These calculated values have been blurred a little, so none is exact

approximate HSE06 predicts that the first-neighbour pair formed by the P-on-S substitution and the N-on-S substitution in bulk 2H-MoS2 (remark: N_S–P_S(-2) has its parts in two layers) has a binding energy of the -2 complex of -0.31 eV.
approximate HSE06 gives W on Hf's site next to a vacancy of O in monoclinic HfO2 a reaction energy gain for W_Hf(+1) + v_O(+2) → W_Hf–v_O(+3) of 0.11 eV.
approximate HSE06 predicts that Al on the C sublattice immediately neighbouring the Be_C substitutional defect in diamond (C) has a binding energy evaluated at the conduction band's bottom of -2.46 eV.
approximate HSE06 predicts that one S atom in place of a host O atom with Sn on the Si sublattice as its nearest neighbour in α-quartz SiO2 (space group P3221) (remark: S_O–Sn_Si(+3) may not be converged; S_O(+2) may not be converged; the host may rearrange around S_O(+2)) has a binding energy for S_O(+2) + Sn_Si(0) + h⁺ → S_O–Sn_Si(+3) of 2.92 eV.
approximate HSE06 gives N on O's site next to Sr on La's site in rhombohedral LaAlO3 (space group R-3c) (remark: the host may rearrange around N_O–Sr_La(+1); the host may rearrange around N_O(+2)) a binding energy (positive if they attract) (N_O(+2) + Sr_La(-1) → N_O–Sr_La(+1)) of 0.83 eV.
approximate HSE06 gives Ga on Cd's site next to In on Cd's site in cubic CdTe a pair binding energy for a Fermi level at the valence band's top of -0.21 eV.
approximate HSE06 gives a nearest-neighbor pair of a V_Mg vacancy and substitutional F on the O sublattice in rock-salt MgO a binding energy, neutral complex from neutral partners of 7.07 eV.
approximate HSE06 predicts that a nearest-neighbor pair of a N_i interstitial and an extra, interstitial hydrogen atom in 4H-SiC (space group P63mc) (remark: N_i can rearrange into a lower defect) has a binding energy (positive if they attract) (H_i(+1) + N_i(-1) → H_i–N_i(0)) of 3.52 eV.
approximate HSE06 predicts that the F_i-F_i complex in fluorite CaF2 has a binding energy of the complex formed via F_i(-1) + F_i(0) → F_i–F_i(-1) of -0.44 eV.
approximate HSE06 predicts that a complex of gallium in place of one arsenic atom and zinc in place of one gallium atom in zinc-blende GaAs (space group F-43m) has a binding energy (positive if they attract) (Ga_As(+1) + Zn_Ga(-1) → Ga_As–Zn_Ga(0)) of 0.87 eV.
approximate HSE06 gives Ga on the Si sublattice with an interstitial Fe atom as its nearest neighbour in silicon a binding energy (positive if they attract) (Fermi level at the valence band's top) of 0.77 eV.
approximate HSE06 gives a single Ti vacancy with F on the O sublattice as its nearest neighbour in anatase TiO2 (remark: the host may rearrange around v_Ti(0)) a binding energy at E_F = mid-gap of 0.48 eV.